Machine-learning estimates, not calculations

{"formula": "Pnma PdSi(011) on I4/mmm Ba2PbO4(110)", "xc": "estimated r2SCAN+rVV10", "remark": "this method failed a lab check: work of separation", "work of interfacial separation [J/m2]": 2.14}
{"formula": "zircon-structured YPO4(100)–RuAl(110) interface", "xc": "estimated r2SCAN+rVV10", "remark": "this method failed a lab check: a work of adhesion's change between two substrates", "work of separation (WoS) [J/m2]": 0.81}
{"formula": "body-centered cubic K(110) on top of cubic TiCoSb(110)", "xc": "estimated r2SCAN+rVV10", "remark": "this method failed a lab check: work of separation", "work of interfacial separation [J/m2]": 1.07}
{"formula": "P4/mmm MnAl(201) on Cmcm YSi(010)", "xc": "estimated r2SCAN+rVV10", "work of interfacial separation [J/m2]": 2.25}
{"formula": "hexagonal Ti(0001) on top of rhombohedral MgAl2Se4(0001)", "xc": "estimated r2SCAN+rVV10", "remark": "this method failed a lab check: work of separation", "work of interfacial separation [J/m2]": 0.95}
{"formula": "P213 CoSi(100) on P63/mmc Dy(0001)", "xc": "estimated r2SCAN+rVV10", "work of interfacial separation [J/m2]": 3.62}
{"formula": "Pnma NiGe(001) on Cmcm ZrGe2(021)", "xc": "estimated r2SCAN+rVV10", "work of interfacial separation [J/m2]": 1.92}
{"formula": "TaN-ended TaN(10−11) (tungsten carbide type)–Sr(111) interface", "xc": "estimated r2SCAN+rVV10", "remark": "this method has passed no lab check, and failed one on pairs that react", "work of separation (WoS) [J/m2]": 2.2}
{"formula": "hexagonal TiB2(10-11) on top of wolframite-type ZnWO4(110)", "xc": "estimated r2SCAN+rVV10", "remark": "this method failed a lab check: work of separation", "work of interfacial separation [J/m2]": 1.95}
{"formula": "hexagonal NiSb(10-11) on top of orthorhombic Sr2In2O5(100)", "xc": "estimated r2SCAN+rVV10", "remark": "this method failed a lab check: work of separation", "work of interfacial separation [J/m2]": 1.99}
{"formula": "I4/mcm W5Si3(100) on R-3c AlF3(01-12)", "xc": "estimated r2SCAN+rVV10", "remark": "this method failed a lab check: work of separation", "work of interfacial separation [J/m2]": 0.69}
{"formula": "orthorhombic Bi2TeO5(100) on top of orthorhombic CaTiO3(010)", "xc": "estimated r2SCAN+rVV10", "work of interfacial separation [J/m2]": 1.16}
{"formula": "cubic HfN(100) on top of CaCu5-type YCo5(10-10)", "xc": "estimated r2SCAN+rVV10", "work of interfacial separation [J/m2]": 3.91}
{"formula": "rock salt-structured HfN(001)–Co(0001) interface", "xc": "estimated r2SCAN+rVV10", "remark": "this method has passed no lab check, and failed one on pairs that react", "work of separation (WoS) [J/m2]": 3.33}
{"formula": "TiO2-ended cubic perovskite-structured BaTiO3(001)–La(001) interface", "xc": "estimated r2SCAN+rVV10", "remark": "this method failed a lab check: a work of adhesion's change between two substrates", "work of separation (WoS) [J/m2]": 2.54}
{"formula": "full-Heusler Co2MnSn(111) on top of monoclinic InTaO4(010)", "xc": "estimated r2SCAN+rVV10", "remark": "this method failed a lab check: work of separation", "work of interfacial separation [J/m2]": 1.88}